formula & symmetry & method & result \\
\hline
Ca$_3$CsO$_{14}$S$_3$Sc & I222, orthorhombic & ML-r2SCAN & electronic part of the relative permittivity at the r²SCAN level 2.75 \\
Al$_2$O$_6$SrZr & P$\bar{1}$, triclinic & ML-r2SCANh & electronic contribution to the dielectric constant 3.08 \\
CuEuFS & P1, triclinic & ML-HSE06 & electronic contribution to the dielectric constant 5.23 \\
KZn2Po2 & C2/m & ML-HSE06 & electronic contribution to the dielectric constant 8.3 \\
CuMg$_2$NiO$_4$ & I4/mcm, tetragonal & ML-r2SCAN+U and HSE06 & electronic contribution to the dielectric constant 4.26 \\
NiNp$_2$O$_6$ & P4$_2$/mnm, tetragonal & ML-r2SCAN+U and HSE06 & electronic contribution to the dielectric constant 5.02 \\
monocalcium gallate & Fd$\bar{3}$m, cubic & ML-r2SCAN & electronic contribution to the dielectric constant 3.65 \\
Sr2Ga2Te5 & P41212 & ML-r2SCAN and r2SCAN+rVV10 & electronic contribution to the dielectric constant 7.97 \\
BaSiSr & Pnma, orthorhombic & ML-HSE06 & electronic contribution to the dielectric constant 13.9 \\
AgK$_2$NbO$_4$ & Fddd, orthorhombic & ML-r2SCAN & electronic part of the relative permittivity at the r²SCAN level 3.13 \\
P$_2$Sr$_4$Te & Fd$\bar{3}$m, cubic & ML-HSE06 & electronic contribution to the dielectric constant 4.67 \\
GaInRe$_2$Si$_2$ & P$\bar{4}$n2, tetragonal & ML-HSEsol & electronic contribution to the dielectric constant 19.3 \\
O$_{24}$P$_6$SbV$_5$ & P1, triclinic & ML-r2SCAN+U and HSE06 & electronic contribution to the dielectric constant 3.56 \\
As$_2$S$_2$Se & C2/m, monoclinic & ML-r2SCAN and r2SCAN+rVV10 & electronic contribution to the dielectric constant 12.0 \\
HgMgTe$_2$ & I$\bar{4}$2d, tetragonal & ML-r2SCAN and r2SCAN+rVV10 & electronic contribution to the dielectric constant 7.63 \\
Rb3LuCuB3Se11 & P1 & ML-r2SCAN & electronic contribution to the dielectric constant 5.08 \\